ML-HSE06 with spin-orbit coupling where it matters, averaged at 300 K, over all directions predicts that orthorhombic In3AsSe3 (space group Pmm2) (carriers: holes) has a ⟨m_h*⟩ (HSE06) of 0.71 m₀.
ML-r²SCAN gives monoclinic MgLuO4·H2O (space group P21/c) a bulk modulus B_0 of 91 GPa.
ML-HSE predicts that monoclinic FeO(TeO3) (space group P21/c) has an electronic dielectric constant of 5.01.
ML-r²SCAN gives Au and Pt on each other's sites in PtAuGa2 (space group Pmc21) (charge: 0) a formation energy of a close antisite pair of 0.33 eV.